Rough figures, taken from calculations and perturbed at random

At the approximate HSE06 level, the H interstitial immediately neighbouring the V_C defect in diamond shows a transition level for -1/-2 relative to the VBM of 4.46 eV. According to approximate HSE06, B at a site normally held by Be and B at a site normally held by Be on neighbouring sites in wurtzite BeO (P63mc) (remark: the host may rearrange around B_Be–B_Be(-4); B_Be–B_Be(-4) may not be converged) has a binding energy (positive if they attract) (B_Be(-3) + B_Be(-1) → B_Be–B_Be(-4)) of 2.29 eV. At the approximate HSE06 level, Al on Ga's site next to C on O's site in beta-Ga2O3 (C2/m) (remark: Al_Ga–C_O(+2) has rearranged away from the named sites; the host may rearrange around Al_Ga–C_O(+2); the host may rearrange around C_O(+2)) shows a binding energy of the pair in charge state +2 of -0.14 eV. At the approximate HSE06 level, Cl on O's site next to Ge on Al's site in α-Al2O3 (R-3c) shows a transition level above valence band (0/-1) of 7.32 eV. At the approximate HSE06 level, C at an O site in rutile SnO2 (remark: C_O(+6) may not be converged; C_O(+4) may not be converged; the host may rearrange around C_O(+4); the host may rearrange around C_O(+6)) shows a +6/+4 level relative to the VBM of 1.54 eV. At the approximate HSE06 level, one Cd atom in place of a host Ga atom and Cd on the Ga sublattice side by side in wurtzite GaN shows a binding energy of the pair in charge state 0 of 0.09 eV. At the approximate HSE06 level, a complex of an empty O lattice site and a single Al atom replacing Hf at nearest-neighbour separation in monoclinic HfO2 (P21/c) shows a binding energy for Al_Hf(-1) + v_O(+1) → Al_Hf–v_O(0) of 0.5 eV. At the approximate HSE06 level, the nearest-neighbour configuration of Ti on the In sublattice and a single Mg atom replacing In in bixbyite In2O3 (Ia-3) shows a binding energy with pair and constituents neutral of 2.19 eV. At the approximate HSE06 level, the 1NN complex of C on the O sublattice with Y on the Zr sublattice in Hf0.5Zr0.5O2 in hafnia's polar orthorhombic form, with Hf and Zr in alternate (001) planes (remark: C_O–Y_Zr(+5) has rearranged away from the named sites; C_O–Y_Zr(+5) may not be converged; the host may rearrange around C_O–Y_Zr(+3)) shows a (+5/+3) level measured from the valence band maximum of 3.14 eV. According to approximate HSE06, Cl on S's site next to a vacancy of W in tungstenite (WS2) (P63/mmc) has a thermodynamic charge transition level (-1/-2) from the valence band of 0.72 eV. At the approximate HSE06 level, a complex of an Au_Si substitution and an extra, interstitial Fe atom in Si-I shows a binding energy for all-neutral constituents of 0.93 eV. According to approximate HSE06, substitutional N on the Se site adjacent to O substituting for Se in bulk 2H-WSe2 (remark: N_Se–O_Se(+1) has its parts in two layers; at or just beyond a band edge in HSE06) has a thermodynamic charge transition level (+1/0) from the valence band of 0.47 eV.